Learned estimates of DFT results for real and hypothetical materials.

Pb3Sr/a-SiO2 gate stack
functional: ML-r²SCAN
remark: a learned potential made the glass
unrelaxed interfacial separation energy per unit area: 0.97 J/m^2

Tc3W/a-HfSiO4 gate stack
functional: ML-r²SCAN
remark: a learned potential made the glass
unrelaxed interfacial separation energy per unit area: 1.60 J/m^2

Sr/a-Al2O3 gate stack, interfacial oxygen 7 nm⁻²
functional: ML-r²SCAN
remark: a learned potential made the glass
unrelaxed interfacial separation energy per unit area: 2.44 J/m^2

PbTi/a-HfO2 gate stack, interfacial oxygen 2 nm⁻²
functional: ML-r²SCAN
remark: a learned potential made the glass
unrelaxed interfacial separation energy per unit area: 2.34 J/m^2

Ca3Al/a-SiO2 gate stack
functional: ML-r²SCAN
remark: a learned potential made the glass
unrelaxed interfacial separation energy per unit area: 2.95 J/m^2

NiTa/a-Al2O3 gate stack, interfacial oxygen 2 nm⁻²
functional: ML-r²SCAN
remark: a learned potential made the glass
unrelaxed interfacial separation energy per unit area: 2.52 J/m^2

crystalline Mo3NbN4/a-HfO2 gate stack, interfacial oxygen 7 nm⁻²
functional: ML-r²SCAN
remark: a learned potential made the glass
unrelaxed interfacial separation energy per unit area: 3.71 J/m^2

Hf3Mo/a-SiO2 gate stack
functional: ML-r²SCAN
remark: a learned potential made the glass
unrelaxed interfacial separation energy per unit area: 3.19 J/m^2

crystalline HfNbC2 on amorphous Al2O3
functional: ML-r²SCAN
remark: a learned potential made the glass
unrelaxed interfacial separation energy per unit area: 1.37 J/m^2

crystalline Ir3ZrN4/a-ZrO2 gate stack
functional: ML-r²SCAN
remark: a learned potential made the glass
unrelaxed interfacial separation energy per unit area: 2.24 J/m^2

Ru3Re/a-Al2O3 gate stack, interfacial oxygen 2 nm⁻²
functional: ML-r²SCAN
remark: a learned potential made the glass
unrelaxed interfacial separation energy per unit area: 1.67 J/m^2

NbRu/a-Al2O3 gate stack, interfacial oxygen 4.5 nm⁻²
functional: ML-r²SCAN
remark: a learned potential made the glass
unrelaxed interfacial separation energy per unit area: 2.49 J/m^2